Rough figures, taken from calculations and perturbed at random.

With approximate PBE0, the metastable transition level above valence band (0/-1) for a fluorine substitutional on oxygen (F_O) in α-quartz germanium dioxide (P3121) is about 4.7 eV.
Approximate r²SCAN metastable transition level above valence band (+1/0) for F on O's site next to a vacancy of O in HfSiO4 (I41/amd): about 4.42 eV.
For S on O's site next to Sn on Si's site in alpha-quartz SiO2 (P3221), the metastable transition level above valence band (+2/+1) at the approximate HSE06 level of theory is 0.4 eV.
Based on approximate r²SCAN, the metastable transition level above valence band (-2/-3) for a silicon–lanthanum defect pair (Si_Al–La_Al) in α-alumina (remark: some electrons of La_Al–Si_Al(-3) may be the host's own) is estimated at about 6.5 eV.
In this work, the metastable transition level above valence band (+1/0) for a carbon–aluminum defect pair (C_O–Al_Zr) in m-zirconia at the approximate r²SCAN level is 3.30 eV.
The table lists the approximate HSE06 metastable transition level above valence band (-1/-2) for a lithium–beryllium defect pair (Li_Ga–Be_Ga) in gallium nitride as about 0.9 eV.
What does approximate r²SCAN give for the metastable transition level above valence band (+3/+2) of Fe on Ga's site next to S on O's site in β-Ga2O3 (C2/m)? about 0.07 eV.
The predicted metastable transition level above valence band (+2/+1) for a hydrogen–titanium defect pair (H_i–Ti_Al) in aluminum nitride, using approximate HSE06, is about 2.69 eV.
With approximate HSE06, the metastable transition level above valence band (-1/-2) for F on O's site next to La on Hf's site in HfO2 (Pca21) is about 4.99 eV.
